| Formula | Space group | Functional | Absorption cross section per unit volume of a small sphere in water from 700 to 1350 nm [μm²/μm³] |
|---|---|---|---|
| Cr₈Mg₃SiGe₄ | #47 | ML-r2SCAN | 4.11 |
| AgU4S4 | C2/m | ML-r2SCAN | 6.39 |
| Ti3Al | Pm-3n | ML-r2SCAN | 4.15 |
| Cr₃ScAg₃Se₈ | #166 | ML-r2SCAN | 4.06 |
| Ni₆PtPd₅ | #71 | ML-r2SCAN | 3.26 |
| ZnSc₂Ge₂ | #127 | ML-r2SCAN | 5.01 |
| Ag₅O₂F | #8 | ML-r2SCAN | 5.26 |
| ScAg2Sn | Fm-3m | ML-r2SCAN | 5.51 |